Estimates for ideal, clean interfaces

- PtGe(101)/KN$_{3}$(100): estimated r2SCAN+rVV10 (remark: this method failed a lab check: work of separation) work of separation per unit area 0.6 J m⁻²
- BaCu$_{2}$O$_{2}$(001)/LiCl(100): estimated r2SCAN+rVV10 work of separation per unit area 0.6 J m⁻²
- ZrGe$_{2}$(001)/ThGe(100): estimated r2SCAN+rVV10 work of separation per unit area 1.8 J m⁻²
- P42/n Zr3Si(110) on Fd-3m LaRu2(110): estimated r2SCAN+rVV10 work of separation per unit area 4.4 J m⁻²